Learned estimates of DFT results for real and hypothetical materials (not calculations).

CaF<sub>2</sub>·2H<sub>2</sub>O (C2/m, no. 12) by ML-r2SCAN+rVV10 => m<sub>h</sub> 4.7 m₀
PdI₂O₆ (2L) by ML-r2SCAN+rVV10 (remark: this method failed a lab check) => work of separation 0.803 J m⁻²